Surrogate-model predictions

Compound & Space group & System & Functional & Remark & Result \\
\hline
wurtzite AlN & - & Te substituting for N next to substitutional Ti on the Al site & surrogate HSE06 & - & binding energy for Te_N(+1) + Ti_Al(+1) → Te_N–Ti_Al(+2) -0.12 eV \\
silicon & - & single Fe interstitial and interstitial Cl side by side & surrogate HSE06 & shallow levels aren't counted & transition level below conduction band (+1/0) 0.16 eV \\
alpha-quartz SiO2 & - & complex formed by vanadium at an interstitial site and sodium at an interstitial site & ML-estimated HSE06 & - & E_b (Na_i^{+1} + vanadium_i^{0} -> (Na_i–vanadium_i)^{+1}, positive means attraction) 0.45 eV \\
monoclinic HfO2 & P21/c & nearest-neighbor pair of substitutional Zr on the Hf sublattice and a Li_Hf substitution & ML-predicted HSE06 & shallow levels aren't counted & -1/-3 ionization level above the VBM 1.73 eV \\